Surrogate-model predictions

When the nearest-neighbour configuration of the N vacancy and one Te atom in place of a host N atom in wurtzite GaN is calculated with surrogate HSE06 (remark: shallow levels aren't counted), the +1/0 charge-state transition energy above the VBM is 2.49 eV.
We ran surrogate HSE06 on the N_i defect next to Si substituting for Hf in HfO2 in Pca21 (remark: shallow levels aren't counted) and found that its +3/+2 level, VBM-referenced is 1.83 eV.